KAgTeBr$_{6}$ (space group P312, no. 149) | ML-r²SCAN+rVV10 | CBM effective mass 1.36 m_0
Cs2KRb2TlMo2Cl12 (space group P-1) | ML-r²SCAN+U+rVV10 | CBM effective mass 7.0 m_0